Properties predicted by machine learning for possibly hypothetical materials.

GaHRb (R-3m) by ML-HSE => estimated energy gap 0.7 eV
AlGa2N3(310) surface (Cmc21), from the bulk band edges by ML-HSE => ionisation energy 6.6 eV
As4Ba9Ca3N4 (F222) by ML-r²SCAN (remark: without LO-TO splitting) => ω_max(Γ) 437 1/cm
AgAu3Fe4O16 (Cm) by ML-r²SCAN => estimated energy gap 0.2 eV
Al0.6875In0.3125N/Al0.8125In0.1875N heterojunction, strained to AlN (0001) by ML-HSE06 with spin–orbit coupling (remark: this method failed a lab check) => valence band offset Ev(In0.3125Al0.6875N) − Ev(In0.1875Al0.8125N) 0.3 eV
In0.375Ga0.625As0.4375Sb0.5625/In0.6875Ga0.3125As0.5P0.5 heterojunction, strained to In0.375Al0.625As (001) by ML-HSE06 with spin–orbit coupling (remark: this method failed a lab check) => valence band offset Ev(In0.375Ga0.625As0.4375Sb0.5625) − Ev(In0.6875Ga0.3125As0.5P0.5) 0.8 eV
O12SiSr6TaYb (Cmmm) by ML-r2SCANh (remark: without LO-TO splitting) => ω_max(Γ) 869 1/cm
HfMoTi2(110) surface (F-43m) by ML-RPBE => CH3 adsorption energy (RPBE) 0.0 eV
B2K2O9P2 (P-1) by ML-r²SCAN => average electron effective mass 0.6 m₀
amorphous As21Sb12Al10Te52S5 by ML-r2SCAN+D3 (remark: a learned potential made the glass) => formation energy per atom (ΔEf) -0.1 eV atom⁻¹
non-crystalline Ge46Si19Te15Se20 (at.%) by ML-r2SCAN+D3 (remark: a learned potential made the glass) => formation energy per atom (ΔEf) 0.0 eV atom⁻¹
amorphous Zn53Ge28Ga19 oxide by ML-r2SCAN+rVV10 (remark: a learned potential made the glass) => Young's modulus E 86 GPa
AuO3P(130) surface (C2) by ML-r2SCAN+rVV10 => ionisation energy 7.0 eV
Rb12MgBe3H20 (Pc) by ML-r²SCAN (remark: without LO-TO splitting) => ω_max(Γ) 1665 1/cm
SiS (Imma) by ML-HSE => high-frequency dielectric constant ε∞ 5.6
Sr2PdZn (R3m), (11-20) surface by ML-r²SCAN => surface energy σ 0.6 J m-2
GaNa2O4Y (P-3m1), Zr substituting for Y (Zr_Y) by ML-r2SCAN with HSE06 band edges (remark: further charges may be stable) => E(+/0) - E_VBM 4.2 eV
Ho3Nb2Rh (Cmmm) by ML-r²SCAN => free-carrier plasma frequency 3.5 eV
HfNI (P4/nmm), N on I's site by ML-r2SCAN+rVV10 with HSE06 band edges (remark: further charges may be stable) => E(+/0) - E_VBM 0.5 eV
C3Hf3Nb2 (P-62m) by ML-r²SCAN => estimated energy gap 0.0 eV
Li2N3ScZr (P321) by ML-HSE => estimated energy gap 2.3 eV
tetragonal Ta5Si3 (110) on a monoclinic ScAl3N4 (010) [wurtzite (11-20)] substrate by ML-r2SCAN+rVV10 (remark: this method failed a lab check) => work of separation 2.6 J m-2
As24Cd11Re (P2) by ML-r2SCAN+rVV10 => estimated energy gap 0.0 eV
a-Ni77Co8P15 (at.%) by ML-r²SCAN (remark: a learned potential made the glass) => formation energy per atom (E_form) -0.1 eV atom⁻¹
AlBe8O14Pb2Ta(021) surface (P1) by ML-r²SCAN => r²SCAN adsorption energy of O 1.5 eV
BaCaIr2Zn (I-4m2) by ML-r²SCAN => formation energy per atom -0.3 eV atom⁻¹
Ba7Br3H12SZr (P-1) by ML-HSE => estimated energy gap 1.0 eV
Zn(0001) on Si2N2O(010) (sinoite structure) by ML-r2SCAN+rVV10 with HSE06 band edges => ΦBn 4.1 eV
HfRu2Ti(111) surface (Cmmm) by ML-r²SCAN => electron work function 4.0 eV
rhombohedral RbTmO2 (10-14)/cubic InSb (110) junction by ML-r2SCAN+rVV10 with HSE06 band edges (remark: 4f levels left out) => valence band offset Ev(RbTmO2) − Ev(InSb) -1.9 eV
MoTeSe (P-3m1), (11-20) surface by ML-RPBE => DFT-RPBE adsorption energy E_ads of H -0.3 eV
Ca0.5Sr0.5TiO3/KSb0.25Nb0.75O3 heterojunction, strained to CaTiO3 (001) by an ML model of a dielectric-dependent hybrid with spin–orbit coupling (remark: this method failed a lab check) => valence band offset Ev(Sr0.5Ca0.5TiO3) − Ev(KNb0.75Sb0.25O3) 0.5 eV